Ba₄TiZnAg₂As₂Se₅(210) (space group P4₁) by ML-r2SCAN meta-GGA → valence band maximum below the vacuum level 4.15 eV
SrMnRuO₅(101) (space group C2) by ML-r2SCAN meta-GGA → valence band maximum below the vacuum level 4.74 eV
B₂O₃(10-14) (space group R3) by ML-r2SCAN meta-GGA → valence band maximum below the vacuum level 8.30 eV
Ba₆Ti₃Te₂O₁₈(10-14) (space group R-3m) by ML-r2SCAN+U → valence band maximum below the vacuum level 4.82 eV
RbMg₄P₃(0001) (space group R-3m) by ML-r2SCAN+rVV10 → valence band maximum below the vacuum level 1.59 eV
Rb₄Bi₂O₅(001) (space group P-1) by ML-r2SCAN+rVV10 → valence band maximum below the vacuum level 3.54 eV
KZnP(010) (space group P1) by ML-r2SCAN meta-GGA → valence band maximum below the vacuum level 2.85 eV
Pr2SO6 (space group P21/c), (001) surface by ML-r2SCAN+rVV10 (remark: 4f levels left out) → valence band maximum below the vacuum level 6.07 eV
OsInGaGe(110) (space group Pmn2₁) by ML-r2SCAN+rVV10 → valence band maximum below the vacuum level 4.63 eV
Na₂MnCl₄(310) (space group Fd-3m) by ML-r2SCAN+rVV10 → valence band maximum below the vacuum level 6.34 eV
RaLu2Te4 (space group Pnma), (100) surface by ML-DFT (PBEsol) → valence band maximum below the vacuum level 4.11 eV
Ca2Si5C4O5 (space group P1), (100) surface by ML-r2SCAN meta-GGA → valence band maximum below the vacuum level 4.37 eV
chalcopyrite ZnSiN₂(310) by ML-r2SCAN meta-GGA → valence band maximum below the vacuum level 5.46 eV
WO₂F₂(001) (space group Cmcm) by ML-r2SCAN meta-GGA → valence band maximum below the vacuum level 9.28 eV
C₂₄H₂₀N₆O₂(100) (space group P-1) by ML-r2SCAN meta-GGA → valence band maximum below the vacuum level 5.19 eV
Mg₃CdO₄(100) (space group I4/mmm) by ML-r2SCAN meta-GGA → valence band maximum below the vacuum level 4.46 eV
MgGaF₅(011) (space group P2₁2₁2₁) by ML-r2SCAN meta-GGA → valence band maximum below the vacuum level 9.72 eV
KS (space group P63/mmc), (10-12) surface by ML-r2SCAN+rVV10 → valence band maximum below the vacuum level 2.93 eV
K2MgZnF6 (space group Fm-3m), (111) surface by ML-r2SCAN meta-GGA → valence band maximum below the vacuum level 6.48 eV
Ac₃SbAs₂S₃(001) (space group C2/m) by ML-r2SCAN meta-GGA → valence band maximum below the vacuum level 4.82 eV
PoAs₂O₇(010) (space group P-1) by ML-r2SCAN meta-GGA → valence band maximum below the vacuum level 8.51 eV
Ba3GeTe4 (space group Pmn21), (210) surface by ML-r2SCAN meta-GGA → valence band maximum below the vacuum level 4.52 eV
YGaS₂(0001) (space group P6₃/mmc) by ML-r2SCAN+rVV10 → valence band maximum below the vacuum level 5.32 eV
MgTi₂O₄(132) (space group Imm2) by ML-r2SCAN+U+rVV10 → valence band maximum below the vacuum level 3.32 eV